ML-r2SCAN gives C2Mn9Sc2Zr [#139] a bulk over shear modulus of 1.25.

ML-r2SCAN gives AsGa2Sc5 [#38] a bulk over shear modulus of 1.5.